# Estimates from a network trained on simulations for materials that may not exist

ML-HSE06 hybrid DFT gives the potassium magnesium fluoride KMgF3 [Pm-3m, cubic] an electronic permittivity of 1.98.
ML-r2SCAN meta-GGA gives HgAl3AsS4 [P1, triclinic] an electronic permittivity of 5.78.